Machine-learning estimates, not calculations

ordered Hf₀.₅Zr₀.₅O₂ (Pc), complex of Ge on the Hf site and Sc on the Hf site, chemically ordered alloy
functional: ML-HSE06 hybrid DFT
complex binding energy (Ge_Hf⁰ + Sc_Hf⁰ -> (Ge_Hf–Sc_Hf)⁰, positive means attraction): 0.32 eV

ZrO2 (P42/nmc), Co migration by the interstitial mechanism, tetragonal, charge +1
functional: estimated r2SCAN meta-GGA
migration barrier: 2 eV

α-Al2O3 (R-3c), interstitial Cu next to interstitial Na
functional: ML-predicted HSE06 hybrid DFT
complex binding energy (Cuᵢ⁻ + Naᵢ⁻ -> (Cuᵢ–Naᵢ)²⁻, positive means attraction): 0.77 eV

HfSiO₄ (I4₁/amd), complex of Cl on the O site and Ti on the Si site
functional: surrogate HSE06 hybrid DFT
complex binding energy (Cl_O⁻ + Ti_Si⁻ -> (Cl_O–Ti_Si)²⁻, positive means attraction): 0.47 eV

wurtzite GaN (P6₃mc), complex of Lu on the Ga site and Sr on the Ga site
functional: ML-estimated HSE06 hybrid DFT
complex binding energy (Lu_Ga⁰ + Sr_Ga⁻ -> (Lu_Ga–Sr_Ga)⁻, positive means attraction): -0.04 eV

zircon-type ZrSiO₄, complex of Be on the Si site and Te on the O site
functional: estimated HSE06 hybrid DFT
complex binding energy (Be_Si²⁻ + Te_O⁺ -> (Be_Si–Te_O)⁻, positive means attraction): 2.27 eV

3C-SiC, complex of a C-on-Si antisite defect and a Mn interstitial defect
functional: surrogate HSE06 hybrid DFT
complex binding energy (neutral defects, positive means attraction): 1.62 eV

cubic GaAs, complex of P on the Ga site and Si on the Ga site
functional: ML-predicted HSE06 hybrid DFT
complex binding energy (P_Ga⁰ + Si_Ga⁺ -> (P_Ga–Si_Ga)⁺, positive means attraction): 0.19 eV

C (Fd-3m), S on C's site next to Sr on C's site
functional: ML-HSE06 hybrid DFT
complex binding energy (S_C²⁺ + Sr_C⁰ -> (S_C–Sr_C)²⁺, positive means attraction): 2.83 eV

monoclinic HfO₂ (P2₁/c), complex of a Li interstitial defect and a Na interstitial defect
functional: ML-estimated HSE06 hybrid DFT
complex binding energy (Liᵢ⁺ + Naᵢ⁺ -> (Liᵢ–Naᵢ)²⁺, positive means attraction): -0.07 eV

w-AlN, complex of Li on the Al site and Mo on the Al site
functional: estimated HSE06 hybrid DFT
complex binding energy (neutral defects, positive means attraction): 4.74 eV

cubic BAs, complex of Zr on the B site and a Fe interstitial defect
functional: ML-HSE06 hybrid DFT
remark: shallow levels aren't counted
charge-state transition level (+/0) referenced to the VBM: 1.77 eV

InGaZnO4 (P2/m), Ag on In's site next to B on Zn's site, an ordered alloy
functional: ML-estimated HSE06 hybrid DFT
complex binding energy (Ag_In⁺ + B_Zn⁺ -> (Ag_In–B_Zn)²⁺, positive means attraction): 0.12 eV

rocksalt TiN, V_N-mediated W_N diffusion
functional: ML-r2SCAN meta-GGA
migration barrier: 4.11 eV

bixbyite In₂O₃ (Ia3̄), complex of Ag on the In site and As on the O site
functional: ML-predicted HSE06 hybrid DFT
remark: shallow levels aren't counted
charge-state transition level (5+/3+) referenced to the VBM: 0.81 eV

diamond cubic Si, complex of substitutional Ag and substitutional O
functional: estimated HSE06 hybrid DFT
remark: shallow levels aren't counted
charge-state transition level (0/-) under the CBM: 0.31 eV